{"compound": "RhKRb2F6(331) surface", "space_group": "Fm-3m", "system": "from the bulk band edges", "method": "ML-HSE", "E_vac − E_VBM [eV]": 6.09}
{"compound": "CuSc14MgO24(10-11) surface", "space_group": "R3", "method": "ML-r²SCAN", "hydrogen adsorption energy calculated with the r²SCAN functional [eV]": -2.42}
{"compound": "AlInSi5Bi3S15(1-22) surface", "space_group": "P-1", "method": "ML-r²SCAN", "E_vac − E_VBM [eV]": 5.50}
{"compound": "Li3Ge3N5", "space_group": "P2/m", "method": "ML-r²SCAN", "r2SCAN high-frequency relative permittivity": 4.55}
{"compound": "Al4CdAs4S", "space_group": "Imm2", "method": "ML-HSE06, on the structure from r²SCAN+U", "electronic contribution to the dielectric constant": 7.53}
{"compound": "Pb2P3O6F(001) surface", "space_group": "P2_1/m", "system": "from the bulk band edges", "method": "ML-HSE", "E_vac − E_VBM [eV]": 6.71}
{"compound": "AlMo/HfO2 gate stack, interfacial oxygen 2 nm⁻²", "method": "ML-r²SCAN", "remark": "a learned potential made the glass; this method failed a lab check", "Φm,eff [eV]": 3.81}
{"compound": "PbTiO3/Ba0.5Pb0.5Sn0.25Ti0.75O3 interface, (001) orientation, at the in-plane lattice constant of KTaO3", "method": "an ML model of a dielectric-dependent hybrid + SOC", "remark": "this method failed a lab check", "conduction band lineup (Ba0.5Pb0.5Sn0.25Ti0.75O3 measured from PbTiO3) [eV]": -0.05}
{"compound": "Sn4As3 on top of 3C-SiC(100)", "method": "ML-r²SCAN with HSE06 band edges", "remark": "this method failed a lab check", "n-type Schottky barrier [eV]": 0.32}
{"compound": "Zn2Ge3Te3S2", "space_group": "P2_1", "method": "ML-r²SCAN and r²SCAN+rVV10", "static k value": 19.8}
{"compound": "Pnma PdGe(011)/R-3m Bi2Se3(0001) stack", "method": "ML-r²SCAN+rVV10", "remark": "this method failed a lab check", "work of separation per unit area [J/m2]": 0.52}
{"compound": "Pb2PSb", "space_group": "R-3m", "method": "ML-r²SCAN+rVV10", "shear modulus [GPa]": 30.5}
{"compound": "Ni3AgSi2(11-3) surface", "space_group": "C2/m", "method": "ML-RPBE", "ΔE_N (RPBE) [eV]": 0.36}
{"compound": "Cr(110) bonded to YAlO3(100)", "method": "ML-r²SCAN+rVV10 with HSE06 band edges", "n-type Schottky barrier [eV]": 2.74}
{"compound": "Mg4Zn2Ag2Se5S5", "space_group": "Pbcm", "system": "carriers: electrons", "method": "ML-HSE06 with spin-orbit coupling where it matters, over all directions", "electron effective mass [m0]": 0.41}
{"compound": "P-3m1 SrZn2P2(0001) on a Pbam Ca2SnO4(111) substrate", "method": "ML-r²SCAN+rVV10 with HSE06 band edges", "valence band lineup (SrZn2P2 measured from Ca2SnO4) [eV]": 2.89}
{"compound": "Ta6O(100) surface", "space_group": "P4_2/mnm", "method": "ML-r²SCAN", "work function [eV]": 4.17}
{"compound": "TiN(001) bonded to α-silicon nitride-structured Si3N4(10−10)", "method": "ML-r²SCAN+rVV10 with HSE06 band edges", "n-type Schottky barrier [eV]": 3.55}
{"compound": "MnC6S", "space_group": "Amm2", "method": "ML-r²SCAN+rVV10", "shear modulus [GPa]": 63}
{"compound": "1L-PtS2 supported on Ti2CCl2", "method": "ML-r²SCAN+rVV10", "ideal work of separation (unrelaxed) [J/m2]": 0.24}
{"compound": "Te2Mo3O15", "space_group": "P21", "system": "(001) surface", "method": "ML-r²SCAN+U+rVV10", "surface formation energy [J/m2]": 0.46}
{"compound": "Zr3Si2 on SiGe(001)", "method": "ML-r²SCAN with HSE06 band edges", "remark": "this method failed a lab check", "n-type Schottky barrier [eV]": 0.46}
{"compound": "La2O2Sn", "space_group": "Immm", "method": "ML-r²SCAN", "bulk elastic modulus [GPa]": 66}
{"compound": "InGaAs (50% In)/In0.125Ga0.875As0.4375P0.5625 interface, (001) orientation, at the in-plane lattice constant of AlAs", "method": "ML-HSE06 + SOC", "remark": "this method failed a lab check", "conduction band lineup (In0.125Ga0.875As0.4375P0.5625 measured from In0.5Ga0.5As) [eV]": 0.52}
{"compound": "TiZr3O8", "space_group": "Fmm2", "system": "zinc-for-zirconium substitution (Zn_Zr)", "method": "ML-r²SCAN with HSE06 band edges", "remark": "further charges may be stable", "(0/+) charge transition level above the VBM [eV]": 1.04}
{"compound": "Hf7Ca2O16", "space_group": "R-3", "method": "ML-r²SCAN+rVV10", "electron effective mass [m0]": 3.4}
{"compound": "C12H14I2N2", "space_group": "P2_1/c", "system": "neutral nitrogen-site vacancy (V_N), N-rich conditions", "method": "ML-r²SCAN", "E_form [eV]": 1.85}
{"compound": "NpSnFeO6", "space_group": "P4_2nm", "method": "ML-r²SCAN+U and HSE06", "static k value": 18.0}
{"compound": "Fm-3m LiCl(100)/F-43m TiCoSb(110) stack", "method": "ML-r²SCAN+rVV10", "remark": "this method failed a lab check", "work of separation per unit area [J/m2]": 0.54}
{"compound": "amorphous Ge29Sb13S45Te13", "method": "ML-r²SCAN with HSE06's shift", "remark": "a learned potential made the glass; this method failed a lab check", "estimated Tauc optical gap [eV]": 1.18}
{"compound": "Fm-3m Rh(100) on I-42m Cu2ZnGeSe4(101)", "method": "ML-r²SCAN+rVV10", "remark": "this method failed a lab check", "work of separation per unit area [J/m2]": 2.66}
{"compound": "BiBaRbF6", "space_group": "Cm", "method": "ML-r²SCAN+U", "estimated bandgap [eV]": 5.46}